Au(110)–1L BiOBr interface by ML-r2SCAN+rVV10 -> work of separation without relaxation 0.5 J m-2
HgBi16Ca7O48 (P-31m, No. 162) by ML-DFT-PBEsol -> ΔH_f -1.3 eV/atom
UNa3Ge2Br10 (R3c, No. 161) by ML-r2SCAN+rVV10 -> effective mass (holes) 16 m0
Rh/AlN(10-10) contact by ML-DFT-r2SCAN -> interfacial energy per unit area (γ_int) 2.7 J m-2
GaGd4SbS9 (Aea2, No. 41), vacancy on the sulfur sublattice, growth conditions giving the lowest defect formation energy by ML-r2SCAN with HSE06 band edges (remark: further charges may be stable) -> formation energy with the Fermi level at midgap 1.7 eV
UNa3N3 (P-31m, No. 162) by ML-DFT-HSE06 -> estimated band gap 2.2 eV
LaAlO3(11-20) (R-3c) covered by LaInO3(100) (Pnma) by ML-r2SCAN+rVV10 with HSE06 band edges -> E_v(LaInO3) - E_v(LaAlO3) 0.0 eV
Bi3Mg2Sr2 (C2/m, No. 12), (40-3) face, from the bulk band edges by ML-DFT-HSE06 -> E_vac − E_VBM 3.7 eV
a-Si17As44Se14S25 (at.%) by ML-r2SCAN+D3 (remark: a learned potential made the glass) -> per-atom formation energy -0.2 eV/atom
Al8Ca11BaO24 (C2/m, No. 12) by ML-DFT-r2SCAN -> K_0 112 GPa
Re(10-10)–1L GeSe interface by ML-r2SCAN+rVV10 with HSE06 band edges (remark: this method failed a lab check) -> n-type Schottky barrier 0.8 eV
ZrZn2/ZnSe(110) contact by ML-DFT-r2SCAN -> interfacial energy per unit area (γ_int) 0.4 J m-2
ZnVAs (P4/nmm, No. 129) by ML-DFT-r2SCAN -> K_0 98 GPa
Td-WTe2–1L HfS2 interface by ML-r2SCAN+rVV10 with HSE06 band edges (remark: this method failed a lab check) -> n-type Schottky barrier 0.2 eV
a-TeO2-ZrO2-GeO2 (molar ratio 65:25:10) by ML-r2SCAN with HSE06's shift (remark: a learned potential made the glass; this method failed a lab check) -> estimated optical band gap (Tauc) 3.8 eV
Ti9Ca2Ba4O24 (Pc, No. 7) by ML-DFT-r2SCAN -> static dielectric constant ε_0 63